Estimated by a model fitted to DFT

Immm Nb3B4(001) on P6/mmm AlB2(0001) / ML-estimated r2SCAN+rVV10 / work of separation: 4.8 J/m²
Re(0001) deposited on LaInO₃(010) (orthorhombic perovskite structure) / ML-estimated r2SCAN+rVV10 (remark: this method failed a lab check: a work of adhesion's change between two substrates) / work of separation: 2.5 J/m²